* Zn₃Pt₂Sr(10-11) (P6/mmm, #191): ML-DFT (r2SCAN) vacuum work function 3.6 eV
* V₂₇Sb₄S₄N₂₄ (I4/m, #87): ML-DFT (r2SCAN) E_f -1.1 eV atom⁻¹